Estimates, from a fitted model

Columns: ML-estimated band gap [eV]; ML-estimated atomic volume [Å^3]; ML-estimated room-temperature thermal conductivity [W/mK]; ML-estimated Debye temperature [K]
Rb2SnI0.22Br5.78 | 2.61 34.6 0.54 130
O4.222C0.85Si0.15 | 5.20 14.83 2.65 260
Zn2GeSiP4 | 2.02 19.52 20.0 440
LiYbC4O8 | 3.05 12.28 2.79 370
LaSmO3 | 5.15 15.78 2.14 390
Rb3Sb2AsSe11 | 1.62 31.2 0.54 150
La0.9Y0.1V3O9 | 2.73 13.75 2.16 330
Eu2ZnGe2S1.2Se4.8O | 2.03 24.8 1.03 210
Ga2Cu0.3In0.7S3.5 | 2.23 22.5 1.36 270
Bi5CdO11Ta | 2.95 15.14 0.86 260
AlSiTe3 | 1.50 29.3 1.24 190
Li2NiGe3S8 | 2.20 20.5 1.82 290
ZnSF [C2/m] | 2.97 15.53 2.12 340
Mg3PdO8B1.5Ho0.5 [C2/m] | 2.40 10.26 3.63 570
SnZr0.49Ti0.51Se3 | 0.73 24.8 0.77 200
TlBi(AsSe3)2 | 0.97 26.5 0.51 160
La2Pt(SeO)2 | 1.30 20.0 2.43 250
Sr2ZnO2Br2 | 3.55 20.1 1.83 270
SnCr2O2(TaO4)2 | 2.77 11.09 3.85 520
Tl4Mn2O5 | 1.33 17.54 1.61 180
BiOBr0.15I0.85 | 1.70 24.0 0.85 150
CsGaGe2S6 | 3.26 25.9 1.06 230
Tl2Se2O | 1.27 25.5 0.63 120
Ba1.7Sr0.3ScTaO6 | 4.39 13.95 3.71 480